Surrogate-model predictions

{"formula": "hafnon, HfSiO4", "case": "nearest-neighbour pair of the P-on-Si substitution and Sn at a site normally held by Si", "xc": "surrogate HSE06", "neutral-state association energy [eV]": 0.74}
{"formula": "GaN", "case": "vacancy-assisted Mo on Ga sites (with V_Ga) in charge state 0, wurtzite", "xc": "ML-estimated r2SCAN", "energy barrier for diffusion (excluding formation) [eV]": 2.83}
{"formula": "cubic Sc2O3", "sg": "Ia-3", "case": "Zn substituting for Sc directly beside the Se-on-O substitution", "xc": "ML-HSE06", "neutral binding energy [eV]": 1.92}
{"formula": "m-HfO2", "case": "one C atom in an interstitial position and the W_Hf substitutional defect side by side", "xc": "surrogate HSE06", "binding energy evaluated at mid-gap [eV]": 0.88}
{"formula": "alpha-SnO", "sg": "P4/nmm", "case": "Mn at a site normally held by Sn immediately neighbouring substitutional Al on the Sn site", "xc": "estimated HSE06", "remark": "shallow levels aren't counted", "0/-1 ionization level above the VBM [eV]": 0.56}
{"formula": "cubic CaF2", "case": "single Sb atom replacing Ca as a nearest neighbour of one Ga atom in place of a host Ca atom", "xc": "ML-estimated HSE06", "remark": "shallow levels aren't counted", "transition level above valence band (+2/0) [eV]": 5.99}
{"formula": "Cu2O", "sg": "Pn-3m", "case": "P on O's site next to Ta on Cu's site", "xc": "estimated HSE06", "remark": "shallow levels aren't counted", "E(+1/0) − E_VBM [eV]": 1.86}
{"formula": "rutile TiO2", "sg": "P42/mnm", "case": "substitutional Cl on the O site and a single Sc atom replacing Ti side by side", "xc": "ML-estimated HSE06", "remark": "shallow levels aren't counted", "E(+4/+2) − E_VBM [eV]": 0.4}
{"formula": "β-Ga2O3", "case": "-5 state of Cu(Ga) diffusing via V(Ga)", "xc": "ML-estimated r2SCAN", "long-range migration barrier [eV]": 1.83}
{"formula": "θ-Al2O3", "case": "Mg_Al-P_Al complex", "xc": "surrogate HSE06", "remark": "shallow levels aren't counted", "+1/-1 level relative to the VBM [eV]": 4.82}
{"formula": "zinc-blende BAs", "case": "Cd on B's site next to interstitial Na", "xc": "ML-estimated HSE06", "binding energy (positive if they attract) (between neutral defects) [eV]": 2.24}
{"formula": "zinc-blende InP", "case": "Cl occupying one P site with Mn occupying one In site as its nearest neighbour", "xc": "estimated HSE06", "remark": "shallow levels aren't counted", "energy of the +1/0 transition above the valence band top [eV]": 1.21}
{"formula": "zinc-blende ZnSe", "sg": "F-43m", "case": "fluorine atom at an interstitial site beside sodium on the zinc site", "xc": "surrogate HSE06", "fixed-charge binding energy (q = -1) [eV]": 0.49}
{"formula": "Ta", "sg": "Im-3m", "case": "Lu_Ta–V_Ta complex, bcc", "xc": "ML-estimated r2SCAN", "migration barrier [eV]": 1.03}
{"formula": "4H-SiC", "sg": "P63mc", "case": "Be on Si's site next to vanadium (V, which isn't a vacancy) on Si's site", "xc": "ML-HSE06", "binding energy for Be_Si⁻² + vanadium_Si⁰ -> (Be_Si–vanadium_Si)⁻² (energy cost of separating the pair) [eV]": 0.31}
{"formula": "MgO", "sg": "Fm-3m", "case": "C replacing a Mg atom paired with an extra, interstitial Co atom", "xc": "ML-predicted HSE06", "remark": "shallow levels aren't counted", "thermodynamic +1/0 level above the valence band [eV]": 4.65}
{"formula": "Hf0.5Zr0.5O2 in hafnia's polar orthorhombic form, with Hf and Zr in alternate (001) planes", "case": "complex of substitutional Ga on the Hf sublattice and a P_Zr substitution", "xc": "estimated HSE06", "binding energy (positive if they attract) (between neutral defects) [eV]": 4.39}
{"formula": "wurtzite ZnO", "sg": "P63mc", "case": "Se_O substitutional defect adjacent to the Mn interstitial", "xc": "ML-HSE06", "binding energy when E_F lies at mid-gap [eV]": 0.17}
{"formula": "bulk 2H-MoS2", "case": "complex of an Al_Mo substitution and a C interstitial", "xc": "ML-estimated HSE06", "E_B (neutral) [eV]": 3.24}
{"formula": "In0.5Ga0.5As, with In and Ga in alternate (001) planes (the real alloy is mostly random)", "case": "nearest-neighbor pair of an extra, interstitial O atom and a Si atom occupying an In site", "xc": "ML-predicted HSE06", "binding energy when E_F lies at the valence band's top [eV]": 0.48}
{"formula": "monoclinic ZrO2", "case": "In_Zr substitution next to W in place of one Zr atom", "xc": "ML-estimated HSE06", "remark": "shallow levels aren't counted", "+1/0 level, VBM-referenced [eV]": 3.17}
{"formula": "α-quartz GeO2", "sg": "P3121", "case": "Zr_Ge-Cu_i complex", "xc": "ML-predicted HSE06", "binding energy (positive if they attract) (between neutral defects) [eV]": 0.47}
{"formula": "wurtzite AlN", "case": "B on Al's site next to C on Al's site", "xc": "surrogate HSE06", "remark": "shallow levels aren't counted", "+1/0 thermodynamic level (from VBM) [eV]": 3.88}
{"formula": "α-quartz SiO2", "case": "one Re atom in place of a host Si atom and the Na_i defect on neighbouring sites", "xc": "ML-predicted HSE06", "neutral complex dissociation energy [eV]": 2.84}
{"formula": "Si2N2O", "sg": "Cmc21", "case": "As in place of one N atom next to a vacancy on the O site", "xc": "ML-HSE06", "binding energy in the neutral charge state [eV]": 0.74}
{"formula": "C", "sg": "Fd-3m", "case": "one B atom in place of a host C atom and a vacancy on the C sublattice on neighbouring sites", "xc": "ML-HSE06", "binding energy (positive if they attract) (Fermi level at the conduction band's bottom) [eV]": 1.3}
{"formula": "diamond cubic Si", "sg": "Fd-3m", "case": "one O atom in an interstitial position and one Ag atom in place of a host Si atom side by side", "xc": "estimated HSE06", "fixed-charge binding energy for Ag_Si(-1) + O_i(0) → Ag_Si–O_i(-1) [eV]": 0.5}
{"formula": "LaAlO3", "sg": "R-3c", "case": "migration of interstitial N, rhombohedral, charge -1", "xc": "ML-r2SCAN", "kinetic barrier to long-range diffusion [eV]": 1.38}
{"formula": "InGaZnO4", "sg": "P2/m", "case": "1NN complex of Na substituting for Ga with Ca at a site normally held by Ga, an ordered alloy", "xc": "ML-HSE06", "remark": "shallow levels aren't counted", "0/-1 ionization level above the VBM [eV]": 0.84}
{"formula": "sphalerite-type CdTe", "case": "I on Te's site next to P on Te's site", "xc": "ML-predicted HSE06", "pair binding energy at total charge 0 [eV]": 0.38}
{"formula": "bromellite (BeO)", "case": "B substituting for Be next to an extra, interstitial N atom", "xc": "estimated HSE06", "remark": "shallow levels aren't counted", "transition level above valence band (-4/-6) [eV]": 9.12}
{"formula": "rutile SnO2", "case": "arsenic replacing an oxygen atom paired with a Cl_i interstitial", "xc": "ML-HSE06", "stabilization energy of the pair in As_O(+5) + Cl_i(+1) → As_O–Cl_i(+6) [eV]": -0.93}